Estimated by a model fitted to DFT

With ML-r²SCAN+rVV10, we obtain for the β-gallia-structured alumina (100)–beryllium (0001) interface (remark: this method failed a lab check: a work of adhesion's change between two substrates) an interface separation energy of 0.4 J/m².
Calculations on P4/nmm ThOTe(001) on R-3m GaGeTe(0001) with ML-r²SCAN+rVV10 yield a work of separation per unit area of 0.2 J/m².
Calculations on a holmium arsenide (100)/Sc₃InN (100) junction with ML-r²SCAN+rVV10 yield a work of separation per unit area of 1.6 J/m².
With ML-r²SCAN+rVV10, we obtain for a TiGa₃ (001)/strontium orthovanadate (011̄2) junction (remark: this method failed a lab check: work of separation) a work of separation per unit area of 1.2 J/m².